## NbY/amorphous HfSiO4 stack, interfacial oxygen 2 nm⁻²
ML-r²SCAN results
remark: a learned potential made the glass; this method failed a lab check
effective work function: 3.72 eV

## Bi6Sc5La17Ca2SrO45 (space group P-3)
ML-HSE results
estimated band gap: 3.78 eV

## erbium zinc silicide Er3Zn6Si2 (space group P-6), (10-10) surface plane
ML-r²SCAN+rVV10 results
vacuum work function: 3.68 eV

## ZrHfSe3S (space group P-31m)
ML-HSE results
estimated band gap: 1.00 eV

## Pm-3m PaIr3(100) on R-3c AlF3(01-12)
ML-r²SCAN+rVV10 results
remark: this method failed a lab check
work of separation (WoS): 0.76 J/m2

## yttrium silver fluoride Y4Ag3F18 (space group I-43m)
ML-r²SCAN results
formation energy per atom: -3.26 eV atom⁻¹

## nickel indium arsenide Ni8In2As (space group C2/m)
ML-r²SCAN results
plasma energy: 3.77 eV

## cesium barium fluoride CsBaF3 (space group Pnma)
ML-r²SCAN results
electronic contribution to the dielectric constant: 2.19

## La2CdS4 (space group I-42d), C on S's site
ML-HSE results
remark: further charges may be stable
E(0/-1) - E_VBM: 1.64 eV

## La3Se4 on H-terminated diamond(001)
ML-r²SCAN with HSE06 band edges results
remark: this method failed a lab check
barrier height ΦBn: 4.41 eV

## graphite/single-layer InSe contact
ML-r²SCAN+rVV10 with HSE06 band edges results
remark: this method failed a lab check
barrier height ΦBn: 0.45 eV

## yttrium lanthanum selenide Y3La2Se7 (space group Cm)
ML-r²SCAN results
formation energy per atom: -2.24 eV atom⁻¹

## Ga7BN8 (space group Cm), neutral B vacancy, at the B-rich extreme
ML-r²SCAN results
defect formation enthalpy ΔHf: 6.43 eV

## VN(100)/single-layer BiOI contact
ML-r²SCAN+rVV10 results
unrelaxed separation energy per unit area: 0.39 J/m2

## orthorhombic CoGe2(201) deposited on cubic SrS(100)
ML-r²SCAN+rVV10 with HSE06 band edges results
remark: this method failed a lab check
barrier height ΦBn: 1.39 eV

## amorphous HfZrTiOx (Hf:Zr:Ti = 60:23:17)
ML-r²SCAN with HSE06's shift results
remark: a learned potential made the glass; this method failed a lab check
estimated optical band gap Eg from the Tauc plot: 4.38 eV

## Pd3Ge2 (space group R-3m)
ML-r²SCAN results
formation energy per atom: -0.36 eV atom⁻¹

## interface of β-In0.25Ga1.75O3 with β-Al1.25In0.5Ga0.25O3, strained to β-Al1.25In0.25Ga0.5O3 (010)
an ML model of a dielectric-dependent hybrid with spin–orbit coupling results
remark: this method failed a lab check
barrier height for electrons going from the first layer to the second layer: 0.64 eV

## Zr3Si2GeSe3 (space group R3m)
ML-r²SCAN results
estimated band gap: 0.00 eV

## cesium cerium actinium sulfide Cs4CeAc3S8 (space group R-3m)
ML-r²SCAN+rVV10 results
mh: 42 mₑ

## NbGe5 (space group Pmma), (100) surface
ML-r²SCAN results
surface formation energy: 0.96 J/m2

## intermetallic Pt2CuGa (space group I4/mmm), (105) surface plane
ML-r²SCAN results
vacuum work function: 4.81 eV

## amorphous As84Ca16 oxynitride with 39% N
ML-r²SCAN+rVV10 results
remark: a learned potential made the glass
gravimetric density: 4.31 g cm⁻³

## Cd2TiGeO6 (space group P21/c)
ML-HSE results
estimated band gap: 3.89 eV

## interface between Pd(111) and Ta3N5(110)
ML-r²SCAN+rVV10 with HSE06 band edges results
barrier height ΦBn: 0.81 eV

## amorphous B0.57W0.43Ox
ML-r²SCAN with HSE06's shift results
remark: a learned potential made the glass; this method failed a lab check
estimated optical band gap Eg from the Tauc plot: 4.29 eV

## RhCd16Hg15O16Se16 (space group P1), neutral Se vacancy, at the Se-rich extreme
ML-r²SCAN results
defect formation enthalpy ΔHf: 1.14 eV

## amorphous Ge21As9Si16Se54
ML-r²SCAN+D3 results
remark: a learned potential made the glass
formation energy per atom (ΔEf): -0.21 eV atom⁻¹

## MnMgGe2O6 (space group C2/c)
ML-r²SCAN+U results
estimated band gap: 1.82 eV

## intermetallic Ba3CuIr2Sn9 (space group P6_3/mmc), (10-10) surface plane
ML-r²SCAN results
ΔE_CO* (r2SCAN): -1.37 eV

## lithium cerium arsenide Li2CeAs2 (space group P-3m1)
ML-r²SCAN results
me*: 25.5 mₑ

## neodymium scandium chromium silicide Nd2ScCrSi5 (space group P6_3/mmc)
ML-r²SCAN results
formation energy per atom: -0.64 eV atom⁻¹